{"compound": "single-layer phosphorene on a RuO₂(110) electrode", "method": "ML-r²SCAN+rVV10", "work of adhesion W_adh for rigid separation [J m⁻²]": 2.14}
{"compound": "amorphous Hf54La39Zr7 oxide", "method": "ML-r²SCAN+rVV10", "remark": "a learned potential made the glass", "energy of formation from the elements [eV/atom]": -3.77}
{"compound": "a-As₃₄In₂₀Ge₄₆", "method": "ML-r²SCAN with HSE06's shift", "remark": "a learned potential made the glass; this method failed a lab check", "predicted optical gap E_opt from Tauc extrapolation [eV]": 0.43}
{"compound": "cubic CaSe(100) on a tetragonal CuGaSe₂(110) substrate, fit 2", "method": "ML-r²SCAN+rVV10 with HSE06 band edges", "band offset VBM(CaSe) − VBM(CuGaSe₂) [eV]": -0.62}
{"compound": "a-La₂₅C₇₅ (density 2.755 g/cm³)", "method": "ML-r²SCAN+rVV10", "remark": "a learned potential made the glass", "energy of formation from the elements [eV/atom]": 0.00}
{"compound": "amorphous Al62Ga38 oxynitride with 5% N", "method": "an ML model of a learned potential", "dens. [g/cm3]": 3.50}
{"compound": "TbBi₂O₄Br", "space_group": "P4/mmm", "system": "Zr-on-Tb substitution", "method": "ML-DD-RSH-CAM", "remark": "further charges may be stable; 4f levels left out", "(0/1-) defect level above the top of the valence band [eV]": 3.53}
{"compound": "interface of GaSb₀.₆₂₅As₀.₃₇₅ with In₀.₁₂₅Al₀.₈₇₅As₀.₁₈₇₅Sb₀.₈₁₂₅, pseudomorphic on GaSb(001)", "method": "ML-HSE06 with spin–orbit coupling", "remark": "this method failed a lab check", "band offset CBM(In₀.₁₂₅Al₀.₈₇₅As₀.₁₈₇₅Sb₀.₈₁₂₅) − CBM(GaAs₀.₃₇₅Sb₀.₆₂₅) [eV]": 0.81}
{"compound": "AuPt (011) surface", "space_group": "Pnma", "method": "ML-BEEF-vdW, on RPBE's structures", "ΔE_ads of O* (DFT, BEEF-vdW) [eV]": 2.00}
{"compound": "U₄CrCuGe₅ (110) surface", "space_group": "I222", "method": "ML-r2SCAN meta-GGA", "WF [eV]": 4.02}
{"compound": "Li3Mg2SbO6", "space_group": "C2/m", "method": "ML-r2SCAN meta-GGA", "predicted electronic band gap [eV]": 4.69}
{"compound": "amorphous 53.8HfO₂-21.2La₂O₃-21.2TiO₂-3.8Ta₂O₅ (mol%)", "method": "ML-r²SCAN+rVV10", "remark": "a learned potential made the glass", "dens. [g/cm3]": 7.34}
{"compound": "Ge2PBS4", "space_group": "Pmn21", "method": "ML-r2SCAN meta-GGA", "formation energy [eV/atom]": -0.28}
{"compound": "Ni with Si in solid solution (650 K)", "method": "ML-r2SCAN meta-GGA", "ΔG_seg (bulk → GB) [eV]": -0.40}
{"compound": "Na12Pu2Ti3O17", "space_group": "R3m", "system": "at 300 K", "method": "ML-r2SCAN meta-GGA", "lattice contribution to thermal conductivity in the isotopically pure limit [W/m·K]": 1.94}
{"compound": "RbK₂BO₃", "space_group": "Pmmn", "system": "K vacancy, in the growth that favours it most", "method": "ML-r²SCAN with HSE06 band edges", "remark": "further charges may be stable", "ΔHf (EF = E_VBM + Eg/2) [eV]": -0.28}